Rough figures, taken from calculations and perturbed at random

With approximate HSE06, we obtain for C replacing a La atom in hexagonal La2O3 (P-3m1) (remark: C_La(-3) can rearrange into a lower defect; C_La can rearrange into a lower defect; the host may rearrange around C_La(-4); the host may rearrange around C_La(-3)) a transition level for -3/-4 relative to the VBM of 4.03 eV. Calculations on Al on Ga's site next to N on O's site in InGaZnO4 (P2/m) (an ordered alloy) with approximate HSE06 (remark: Al_Ga–N_O(+5) may not be converged; Al_Ga–N_O(+4) has rearranged away from the named sites; Al_Ga–N_O(+4) may not be converged) yield a +5/+4 level, VBM-referenced of 0.34 eV. Calculations on the Mg_Hf-Sc_Hf pair in monoclinic HfO2 with approximate HSE06 yield a position of the 0/-1 level above the VBM of 0.41 eV.